Estimates for ideal, clean interfaces

| Crystal | Theory | Remark | Work of separation [J/m2] |
|---|---|---|---|
| Ce(111)–B-terminated CuAl2-structured Ta2B(001) interface | ML-estimated r2SCAN+rVV10 | this method has passed no lab check, and failed one on pairs that react | 3.5 |
| P-3m1 SnS2(0001) on R-3m KSmS2(10-11) | ML-estimated r2SCAN+rVV10 | - | 0.2 |
| Ba2Nb5O9(001)/TlInTe2(110) interface | ML-estimated r2SCAN+rVV10 | this method failed a lab check: work of separation | 1 |
| HfGe2(001)/Tm2O2S(01-11) interface | ML-estimated r2SCAN+rVV10 | this method failed a lab check: work of separation | 1.8 |
| Ti(10-11)/cubic TaN(100) interface | ML-estimated r2SCAN+rVV10 | - | 3.8 |
| Ti3AlC(100)/Ca2ZnN2(001) interface | ML-estimated r2SCAN+rVV10 | this method failed a lab check: work of separation | 2 |
| CaZnF4(112)/Nb2O5(111) interface | ML-estimated r2SCAN+rVV10 | - | 1.1 |
| LaSb(100)/LiI(100) interface | ML-estimated r2SCAN+rVV10 | this method failed a lab check: work of separation | 0.3 |
| MgAu(110)/BeSiN2(100) interface | ML-estimated r2SCAN+rVV10 | this method failed a lab check: work of separation | 2.4 |
| Fm-3m TiN(100) on Pnma Ni3B(010) | ML-estimated r2SCAN+rVV10 | - | 3 |
| tetragonal MoO2(001)/MgI2(0001) interface | ML-estimated r2SCAN+rVV10 | this method failed a lab check: work of separation | 0.3 |
| In(101)/V5Si3(110) interface | ML-estimated r2SCAN+rVV10 | - | 2.5 |
| YPo(100)/YIr2(110) interface | ML-estimated r2SCAN+rVV10 | - | 2.6 |
| CuZn(110)–rock salt-structured NaCl(001) interface | ML-estimated r2SCAN+rVV10 | this method failed a lab check: a work of adhesion's change between two substrates | 0.4 |
| CdBr2(0001)/Li3N(10-10) interface | ML-estimated r2SCAN+rVV10 | - | 0.3 |
| TaTe4(100)/ZrH2(101) interface | ML-estimated r2SCAN+rVV10 | - | 0.9 |